Neural-network predictions (not simulated directly).

Formula, Space group, System, Method, Remark, Result
LaHf2Np2BiO13, Cc, -, ML-DFT-r2SCAN, without LO-TO splitting, top zone-centre optical mode 789 cm^-1
iron cobalt boride (FeCo2B), Pnma, (110) surface plane, an ML model of the study of adsorption in HSE06 (starting from r2SCAN's structures), -, HSE06-calculated hydrogen adsorption energy ΔE_H -0.82 eV